# Learned estimates of DFT results for real and hypothetical materials (not calculations)

BaMnIn2 (Cmcm), Mn/In site exchange, charge: 0; ML-DFT-r2SCAN; E_f (close antisite pair): 0.55 eV